Estimated by a model fitted to DFT

We ran ML-estimated r2SCAN+rVV10 on orthorhombic K2Se3 (010) with a cubic Cu3VS4 (100) overlayer and found that its work of interfacial separation is 0.93 J m⁻².
When D03-ordered Fe3Al (100) with a CsCl-type YbPd (111) overlayer is calculated with ML-estimated r2SCAN+rVV10, the work of interfacial separation is 2.88 J m⁻².
We ran ML-estimated r2SCAN+rVV10 on tetragonal Mo3B2 (110) with a rhombohedral Sb (0001) overlayer and found that its work of interfacial separation is 2.52 J m⁻².
When bixbyite Gd2O3 (110) with a tetragonal Mo3B2 (110) overlayer is calculated with ML-estimated r2SCAN+rVV10 (remark: this method failed a lab check: work of separation), the work of interfacial separation is 2.2 J m⁻².
When C2/m NbTe2(20-1) on I4/mmm In(101) is calculated with ML-estimated r2SCAN+rVV10, the work of interfacial separation is 0.62 J m⁻².
When Rh (001) deposited on ZrO2 (110) (polar orthorhombic hafnia type) is calculated with ML-estimated r2SCAN+rVV10 (remark: this method failed a lab check: a work of adhesion's change between two substrates), the work of separation (WoS) is 1.82 J m⁻².
When cubic ZnTe (110) with a cubic Ar (100) overlayer is calculated with ML-estimated r2SCAN+rVV10, the work of interfacial separation is 0.13 J m⁻².
We ran ML-estimated r2SCAN+rVV10 on R-3 Ba2BiSbO6(10-14) on Fm-3m KI(110) and found that its work of interfacial separation is 0.36 J m⁻².
We ran ML-estimated r2SCAN+rVV10 on tetragonal Si3Ge (110) [diamond structure (100)] with a tetragonal Mo2B (101) overlayer (remark: this method failed a lab check: work of separation) and found that its work of interfacial separation is 3.42 J m⁻².
We ran ML-estimated r2SCAN+rVV10 on cubic LuPd (100) with a hexagonal TaSi2 (10-10) overlayer and found that its work of interfacial separation is 3.38 J m⁻².
We ran ML-estimated r2SCAN+rVV10 on P63/m Nb3Te4(10-10) on I-4 ZnAl2Se4(100) (remark: this method failed a lab check: work of separation) and found that its work of interfacial separation is 0.75 J m⁻².
We ran ML-estimated r2SCAN+rVV10 on I4/mcm KInTe2(211) on Fm-3m KCl(100) and found that its work of interfacial separation is 0.23 J m⁻².
We ran ML-estimated r2SCAN+rVV10 on full-Heusler Co2FeAl (110) with an antifluorite Rh2P (100) overlayer and found that its work of interfacial separation is 4.66 J m⁻².
We ran ML-estimated r2SCAN+rVV10 on cubic V3Sb (111) with a hexagonal WN (10-10) overlayer and found that its work of interfacial separation is 3.27 J m⁻².
When P6/mmm ScB2(10-11) on Fm-3m ZrO2(110) is calculated with ML-estimated r2SCAN+rVV10 (remark: this method failed a lab check: work of separation), the work of interfacial separation is 2.04 J m⁻².
When Y(0001) on YTaO4(−111) (M′-fergusonite structure) is calculated with ML-estimated r2SCAN+rVV10 (remark: this method failed a lab check: a work of adhesion's change between two substrates), the work of separation (WoS) is 1.87 J m⁻².
We ran ML-estimated r2SCAN+rVV10 on Pb(001) on LaScO3(100) (orthorhombic perovskite structure) (remark: this method failed a lab check: a work of adhesion's change between two substrates) and found that its work of separation (WoS) is 0.57 J m⁻².
When cubic NbO (100) with a face-centered cubic Rh (111) overlayer is calculated with ML-estimated r2SCAN+rVV10, the work of interfacial separation is 5.13 J m⁻².
When Cu3Au (111) deposited on Sn-terminated 211 MAX-type Zr2SnC (0001) is calculated with ML-estimated r2SCAN+rVV10 (remark: this method has passed no lab check, and failed one on pairs that react), the work of separation (WoS) is 2.32 J m⁻².
When tetragonal Ga2Te5 (121) with an orthorhombic SiSe2 (110) overlayer is calculated with ML-estimated r2SCAN+rVV10, the work of interfacial separation is 0.22 J m⁻².
When Ccce AuSn4(010) on P42/mnm RuO2(110) is calculated with ML-estimated r2SCAN+rVV10, the work of interfacial separation is 1.7 J m⁻².
When Pm-3m YZn(100) on Pnma BaH2(001) is calculated with ML-estimated r2SCAN+rVV10 (remark: this method failed a lab check: work of separation), the work of interfacial separation is 1.16 J m⁻².
We ran ML-estimated r2SCAN+rVV10 on monoclinic Ta2Te3 (20-1) with a tetragonal Nb3Si2 (100) overlayer and found that its work of interfacial separation is 1.64 J m⁻².
We ran ML-estimated r2SCAN+rVV10 on tetragonal TeO2 (110) with a tetragonal ScPO4 (100) overlayer and found that its work of interfacial separation is 0.61 J m⁻².